# Properties predicted by machine learning for possibly hypothetical materials

Compound	Space group	Method	Result
RbInH2	Cmcm	ML-r2SCAN meta-GGA	effective mass of a hole (m*_h) 0.4 m0
SnZnAg2Se3S	#8	ML-HSE06 with spin-orbit coupling where it matters, averaged at 300 K, over all directions	average hole effective mass (HSE06) 0.6 m0
MgTc2O8	P-3m1	ML-r2SCAN+rVV10, averaged at 300 K	average effective mass of holes 4 m0
AgTlCaBr5	#1	ML-r2SCAN+rVV10	effective mass of a hole (m*_h) 4 m0
KSiH2	#1	ML-r2SCAN meta-GGA	effective mass of a hole (m*_h) 1.8 m0
NaSmCaF6	#115	ML-r2SCAN meta-GGA	effective mass of a hole (m*_h) 5 m0
KMoP2O8	#8	ML-r2SCAN+U	effective mass of a hole (m*_h) 6 m0
KCs2H3	#71	ML-r2SCAN+rVV10	effective mass of a hole (m*_h) 0.9 m0
BaCdO2	P3121	ML-HSE06 with spin-orbit coupling where it matters, averaged at 300 K, over all directions	average hole effective mass (HSE06) 3 m0
Zn2SiGeP2N2	#1	ML-r2SCAN meta-GGA	effective mass of a hole (m*_h) 0.5 m0
Na2SiOS2	#36	ML-r2SCAN meta-GGA	effective mass of a hole (m*_h) 2.9 m0
CsSm2Ag3Te5	Cmcm	ML-r2SCAN+rVV10	effective mass of a hole (m*_h) 0.4 m0
F6IrCl10	#8	ML-r2SCAN+rVV10	effective mass of a hole (m*_h) 6 m0
FrAs3O8	#4	ML-r2SCAN meta-GGA	effective mass of a hole (m*_h) 8 m0
C22H28MgN2O10	#2	ML-r2SCAN+rVV10	effective mass of a hole (m*_h) 12 m0
Lu3TaO7	P-1	ML-r2SCAN meta-GGA	effective mass of a hole (m*_h) 2.9 m0
Cd2TeSe	Cc	ML-r2SCAN+rVV10	effective mass of a hole (m*_h) 0.6 m0
filled skutterudite Fe4ThP12	-	ML-r2SCAN meta-GGA	effective mass of a hole (m*_h) 0.5 m0
MgV3O13P3	#4	ML-r2SCAN+U	effective mass of a hole (m*_h) 9 m0
BiInAl2Ba2Se8	#125	ML-r2SCAN meta-GGA	effective mass of a hole (m*_h) 1.5 m0
CrSrSeO6	#5	ML-r2SCAN meta-GGA	effective mass of a hole (m*_h) 10 m0
Ti3H6BiN9O	#14	ML-r2SCAN+rVV10	effective mass of a hole (m*_h) 1.6 m0
SrPdF4	Fddd	ML-r2SCAN meta-GGA	effective mass of a hole (m*_h) 9 m0
GaZnAlS4	#15	ML-r2SCAN meta-GGA	effective mass of a hole (m*_h) 1.0 m0
TaAcO4	#15	ML-r2SCAN+rVV10	effective mass of a hole (m*_h) 2.3 m0
Ba3CaP2N6	P-3m1	ML-r2SCAN meta-GGA	effective mass of a hole (m*_h) 1.0 m0
InNaK2Br6	#87	ML-r2SCAN+rVV10	effective mass of a hole (m*_h) 3.0 m0
CaAl2Sb2O7	R32	ML-r2SCAN meta-GGA	effective mass of a hole (m*_h) 2.3 m0
Nb4Cs6As9I9	#194	ML-r2SCAN+rVV10	effective mass of a hole (m*_h) 2.8 m0
PdRaTeO6	#149	ML-r2SCAN meta-GGA	effective mass of a hole (m*_h) 5 m0
CoMnP2O7	#14	ML-r2SCAN+U	effective mass of a hole (m*_h) 18 m0
InBa2AsSe5	#36	ML-r2SCAN+rVV10	effective mass of a hole (m*_h) 0.8 m0